Estimated by a model fitted to DFT

| formula | symmetry | case | functional | remark | result |
|---|---|---|---|---|---|
| β-silicon nitride | - | native N interstitial next to a Li interstitial | ML-HSE06 | shallow levels aren't counted | transition level ε(2-/0) measured from the VBM 3.37 eV |
| sapphire (aluminum oxide) | - | Sn-on-Al substitution next to a La-on-Al substitution | surrogate HSE06 | shallow levels aren't counted | transition level ε(1+/2+) measured down from the CBM 7.64 eV |
| o-hafnia | Pca2₁ | Mg-on-Hf substitution next to an In-on-Hf substitution | ML-HSE06 | shallow levels aren't counted | transition level ε(0/1+) measured from the VBM 0.64 eV |
| zinc-blende SiGe | - | K interstitial next to a Si vacancy, ordered alloy | surrogate HSE06 | shallow levels aren't counted | transition level ε(0/1+) measured from the VBM 0.05 eV |